A fitted model's guesses:

1. Sc2ZrO5 (100) surface in C2/c, no. 15: ML-DFT (r2SCAN) E_vac − E_VBM 6.28 eV
2. Rb2CuAg3Sb2S8 (10-1) surface in P-1, no. 2: ML-DFT (r2SCAN) E_vac − E_VBM 4.45 eV